crystal; space group; case; method; remark; result
Sb(0001)/YAlO₃(001); -; -; ML-r²SCAN+rVV10; this method failed a lab check; W_sep 0.41 J/m2
rhombohedral lanthanum oxychloride (LaOCl); R-3m; (0001) surface, from the bulk band edges; ML-HSE06; -; VBM depth below vacuum 8.16 eV
InSb₀.₁₂₅As₀.₈₇₅–GaSb heterointerface on In₀.₂₅Al₀.₇₅Sb(001); -; -; ML-HSE06 + spin-orbit coupling; this method failed a lab check; CBO (GaSb − InAs₀.₈₇₅Sb₀.₁₂₅) 0.75 eV
Fr2KInF6; Fm-3m; -; ML-HSE06; -; estimated bandgap 7.52 eV